Properties predicted by machine learning for known or invented materials (not simulated directly):

crystal & functional & remark & effective metal work function [eV] \\
\hline
film of MgPb on amorphous HfO₂ & ML-r²SCAN & a learned potential made the glass; this method failed a lab check & 3.37 \\
film of SbSr on amorphous Al₂O₃ & ML-r²SCAN & a learned potential made the glass; this method failed a lab check & 3.49 \\